ML-r²SCAN+U gives V3SeF7 (C2/c) (remark: without LO-TO splitting) a highest phonon wavenumber at q = 0 (without LO–TO splitting) of 558 cm⁻¹.

ML-r²SCAN+rVV10 gives a-InSiWOx (In:Si:W = 85:9:6) (remark: a learned potential made the glass) a mass per unit volume of 6.56 g/cm³.

ML-r²SCAN+rVV10 predicts that a-Hf-Al-Zr-O-N (cation ratio Hf:Al:Zr = 80:11:9, N/(N+O) = 0.35) (remark: a learned potential made the glass) has a Young's modulus (Y) of 163 GPa.

an ML model of a learned potential predicts that a-Te-Sr-La-O-N (cation ratio Te:Sr:La = 41:37:22, N/(N+O) = 0.11) has a density (d) of 4.80 g/cm³.

ML-DFT-PBEsol predicts that tantalum arsenide (P-6m2) has a predicted electronic band gap of 0.00 eV.

ML-r²SCAN with HSE06 band edges gives the point defect Ni_i in nickel titanium oxide (Ni3TiO5) (P4/nmm) (remark: further charges may be stable) an ε(0/+1) − E_v of 2.74 eV.

an ML model of a dielectric-dependent hybrid+SOC gives β-Al0.75In0.5Ga0.75O3/β-Al1.5In0.5O3, (010) orientation, at the in-plane lattice constant of β-AlGaO3 (remark: this method failed a lab check) an E_v(β-Al0.75In0.5Ga0.75O3) - E_v(β-Al1.5In0.5O3) of 0.32 eV.

ML-DFT (r2SCAN) gives amorphous La40Al30Ge30 oxide (remark: a learned potential made the glass) an ε_s of 14.6.